Estimated by a model fitted to DFT

Task: estimate the estimated r2SCAN+rVV10 result for D022 NbGa₃(001) covered by fcc Au(110).
Answer: work of separation 2.5 J m⁻²

Task: estimate the estimated r2SCAN+rVV10 result for orthorhombic Bi₂O₂S(021) covered by bcc W(110) (remark: this method failed a lab check: work of separation).
Answer: work of separation 1.9 J m⁻²

Q: What does estimated r2SCAN+rVV10 give for a film of La(111) on rhombohedral trifluoride-structured AlF₃(101̄0) (remark: this method failed a lab check: a work of adhesion's change between two substrates)?
A: The work of separation is 1.4 J m⁻².

Q: What does estimated r2SCAN+rVV10 give for Im-3m Ta(100) on Fm-3m Mg2Si(111) (remark: this method failed a lab check: work of separation)?
A: The work of separation is 2.3 J m⁻².

Q: What does estimated r2SCAN+rVV10 give for rhombohedral GaF₃(0001) covered by cubic DyH₂(111) (remark: this method failed a lab check: work of separation)?
A: The work of separation is 2.1 J m⁻².

Task: estimate the estimated r2SCAN+rVV10 result for cubic GeTe(110) covered by cubic KZnF₃(100).
Answer: work of separation 0.5 J m⁻²

Q: What does estimated r2SCAN+rVV10 give for P63/mmc Hf(0001) on Pm-3m Rb3AuO(100) (remark: this method failed a lab check: work of separation)?
A: The work of separation is 1.2 J m⁻².

Task: estimate the estimated r2SCAN+rVV10 result for orthorhombic Sc₂S₃(001) covered by orthorhombic MgTe₂O₅(001).
Answer: work of separation 0.8 J m⁻²